These calculated values have been blurred a little, so none is exact.

Entry for the Ge/Si(111) heterostructure with an interfacial Ge or Si atom replaced by Pb (2D concentration of 1.95×10¹⁴ atoms per cm²): approximate r2SCAN energy with respect to the main interfacial site when replacing Si in the silicon interior = 0.05 eV.
With exchange and correlation described by approximate HSE06, the energy with respect to the main interfacial site when replacing Si in the silicon interior for Sn substituting for Ge or Si at the Si$_{0.5}$Ge$_{0.5}$/Si(111) heterointerface (2D concentration of 1.95×10¹⁴ atoms per cm²) (remark: the alloy is an ordered stand-in) is 0.06 eV.
Method: approximate r2SCAN; property: energy with respect to the main interfacial site when replacing Ge in the germanium interior; structure: the Ge/Si(001) heterostructure with an interfacial Ge or Si atom replaced by Sn (2D concentration of 1.69×10¹⁴ atoms per cm²); value: -0.02 eV.
The short answer is that the approximate r2SCAN solute energy relative to the main interface site (substituted for Ge, second atomic layer on the Si$_{0.75}$Ge$_{0.25}$ side) for Tl substituting for Ge or Si at the Si$_{0.75}$Ge$_{0.25}$/Si(001) heterointerface (2D concentration of 1.69×10¹⁴ atoms per cm²) (remark: the alloy is an ordered stand-in) is 0.05 eV.
Turning to Zn substituting for Ge or Si at the Si$_{0.75}$Ge$_{0.25}$/Si(110) heterointerface (2D concentration of 1.19×10¹⁴ atoms per cm²) (remark: the alloy is an ordered stand-in), the approximate r2SCAN ΔE (substituting for Si in bulk Si$_{0.75}$Ge$_{0.25}$, relative to the main interface site) amounts to -0.11 eV.
The approximate r2SCAN value of the E(Ge site, 4th atomic layer of Ge) − E(main interface site) for Bi in place of Ge at the interface of GaAs on Ge(110) (1.46×10¹⁴ per cm²) is 0.08 eV.
Note that the approximate r2SCAN ΔE (substituting for In in bulk In$_{0.5}$Al$_{0.5}$As, relative to the main interface site) for an interfacial Zn impurity occupying the Al, Ga or In site in the In$_{0.5}$Al$_{0.5}$As-on-In$_{0.5}$Ga$_{0.5}$As(001) heterostructure (2D concentration of 1.44×10¹⁴ atoms per cm²) is about 0.17 eV.
If approximate r2SCAN is used for Ga_Al or Ga_In at the In$_{0.5}$Al$_{0.5}$As/InP(001) interface (2D concentration of 1.43×10¹⁴ atoms per cm²), the resulting ΔE (substituting for In in bulk InP, relative to the main interface site) is 0.0 eV.
Our approximate r2SCAN estimate of the ΔE (substituting for Ga in bulk Al$_{0.25}$Ga$_{0.75}$N, relative to the main interface site) for Fe_Al or Fe_Ga at the Al$_{0.25}$Ga$_{0.75}$N/GaN(0001) interface (2D concentration of 2.85×10¹⁴ atoms per cm²) is -0.01 eV.
For B substituting for Ge or Si at the Si$_{0.5}$Ge$_{0.5}$/Si(001) heterointerface (2D concentration of 1.69×10¹⁴ atoms per cm²) (remark: the alloy is an ordered stand-in), the E(Si site, 1st atomic layer of Si$_{0.5}$Ge$_{0.5}$) − E(main interface site) expected from approximate HSE06 is 0.00 eV.
Going by approximate HSE06, the energy at an interstitial site in the interface with respect to the main interfacial site for N substituting for Ge or Si at the Si$_{0.75}$Ge$_{0.25}$/Si(001) heterointerface (2D concentration of 1.69×10¹⁴ atoms per cm²) (remark: another sort of site lies lower; the alloy is an ordered stand-in; a nearly equal site gives another shift) should be -0.3 eV.
Approximate r2SCAN | Pb_Ge or Pb_Si at the Si$_{0.5}$Ge$_{0.5}$/Ge(001) heterointerface (2D concentration of 1.55×10¹⁴ atoms per cm²) (remark: the alloy is an ordered stand-in) | E(Ge site, 1st atomic layer of Si$_{0.5}$Ge$_{0.5}$) − E(main interface site) | 0.02 eV
In this work, the energy with respect to the main interfacial site when replacing Ge in the germanium interior for selenium occupying the germanium site at the interface of GaAs grown on (001)-oriented germanium (2D concentration of 1.55×10¹⁴ atoms per cm²) at the approximate HSE06 level is about 0.48 eV.
For the energy at an interstitial site in the interface with respect to the main interfacial site of Cu_i at the In$_{0.25}$Ga$_{0.75}$As/GaAs(001) heterointerface (2D concentration of 1.56×10¹⁴ atoms per cm²), approximate r2SCAN yields about 0.0 eV.
Approximate r2SCAN puts the energy difference ΔE (substitutional site in the 2nd Si atomic plane minus main interfacial site) for the bromine interstitial defect at the interface formed by Si$_{0.5}$Ge$_{0.5}$ on the (111) face of silicon (2D concentration of 1.95×10¹⁴ atoms per cm²) (remark: another sort of site lies lower; the alloy is an ordered stand-in) at about -1.1 eV.
With exchange and correlation described by approximate r2SCAN, the solute energy relative to the main interface site (substituted for As, second atomic layer on the GaAs side) for O substituting for As at the Al$_{0.25}$Ga$_{0.75}$As/GaAs(001) heterointerface (2D concentration of 1.56×10¹⁴ atoms per cm²) is about 0.58 eV.
Based on approximate HSE06, the energy change on moving the impurity from the main interface site to a substitutional site in the first germanium atomic layer for selenium occupying the germanium site at the interface of GaAs grown on (110)-oriented germanium (2D concentration of 1.46×10¹⁴ atoms per cm²) is estimated at 0.0 eV.
